Machine-learning estimates, not calculations

Formula; Space group; Case; Theory; Remark; Result
rutile SnO2; P42/mnm; S at a site normally held by O with the In_Sn substitutional defect as its nearest neighbour; ML-estimated HSE06; -; binding energy in the neutral charge state 1.22 eV
LiTaO3; -; Hf in interstitial configuration in the +4 charge state, rhombohedral; ML-predicted HSE06; -; activation energy for migration 3.61 eV
zinc-blende ZnSe; F-43m; Zn interstitial beside a Ca_Zn substitution; ML-estimated HSE06; shallow levels aren't counted; transition level above valence band (+2/0) 2.07 eV
monoclinic HfO2; P21/c; single Nb atom replacing Hf immediately neighbouring one Nb atom in place of a host Hf atom; estimated HSE06; -; binding energy (positive if they attract) (Nb_Hf(+1) + Nb_Hf(+1) → Nb_Hf–Nb_Hf(+2)) -0.13 eV
BN; F-43m; complex of a Mg_B substitution and a F interstitial; ML-HSE06; -; energy released by the reaction Mg_B(-1) + F_i(0) → Mg_B–F_i(-1) 1.24 eV
silicon; -; nearest-neighbour configuration of Ge substituting for Si and Pt substituting for Si; surrogate HSE06; -; binding energy (positive if they attract) (Ge_Si(0) + Pt_Si(0) → Ge_Si–Pt_Si(0)) 0.1 eV
wurtzite GaN; -; extra, interstitial gallium atom beside strontium on the gallium site; ML-HSE06; -; binding energy, neutral complex from neutral partners 3.54 eV
zinc-blende GaSb; F-43m; In_Ga-Zn_Ga complex; estimated HSE06; -; reaction energy gain for In_Ga(0) + Zn_Ga(-1) → In_Ga–Zn_Ga(-1) -0.02 eV